Output of a DFT surrogate for known or invented materials (not first-principles results)

Compound; Symmetry; Functional; Elastic constant (C33) [GPa]
CrHf5B; P4/mmm; ML-r²SCAN; 189
La4Au2In5; P2/m; ML-r²SCAN; 83
Na2PtBr6; P321; ML-r²SCAN; 24
LaMnY2; Cmcm; ML-r²SCAN; 62
MgMnSiS4; Imma; ML-r²SCAN; 117
Hf3SnS2; P6_3/mmc; ML-r²SCAN; 195
TaOs6W2; C2/m; ML-r²SCAN; 579
La3KGeTe7; P6_3; ML-r2SCAN+rVV10; 52
Co2SO6; P4_2/mnm; ML-r2SCAN+U; 542
YSc4Li; P-42m; ML-r²SCAN; 66
FeScTaO5; Cmc2_1; ML-r2SCAN+U; 243
LaMgAg2Ga2; P-3m1; ML-r²SCAN; 108
Ti5MoRh4; P4/mmm; ML-r²SCAN; 273
Sr6Pb2SbAs; P2_1/c; ML-r2SCAN+rVV10; 48
CdIn4S5; I4/m; ML-r²SCAN; 110
Ca2Be2FeSi5; P1; ML-r²SCAN; 174